Estimates for ideal, clean interfaces

We ran ML-predicted r2SCAN+rVV10 on tetragonal K2HgO2(001) on cubic AgBr(100) and found that its work of separation (WoS) is 0.31 J m-2.
We ran ML-predicted r2SCAN+rVV10 on TiO2(100) (P42/mnm) on trigonal Ho2O2Se(01-11) and found that its work of separation (WoS) is 0.89 J m-2.
We ran ML-predicted r2SCAN+rVV10 on the In(101)/YB6(111) (calcium hexaboride structure) interface (remark: this method has passed no lab check, and failed one on pairs that react) and found that its interfacial cleavage energy is 0.93 J m-2.
When Fm-3m KI(100) on I4/mmm CaO2(001) is calculated with ML-predicted r2SCAN+rVV10, the work of separation (WoS) is 0.26 J m-2.
We ran ML-predicted r2SCAN+rVV10 on cubic Na(100) on TiSi2(010) (Fddd) and found that its work of separation (WoS) is 1.24 J m-2.
When the Pt(001)/ScN(001) (rock salt structure) interface is calculated with ML-predicted r2SCAN+rVV10 (remark: this method failed its lab check), the interfacial cleavage energy is 2.2 J m-2.
We ran ML-predicted r2SCAN+rVV10 on orthorhombic YSi(111) on hexagonal WC(10-11) and found that its work of separation (WoS) is 2.97 J m-2.
When cubic RuTe2(111) on cubic AlSb(111)A is calculated with ML-predicted r2SCAN+rVV10, the work of separation (WoS) is 1.64 J m-2.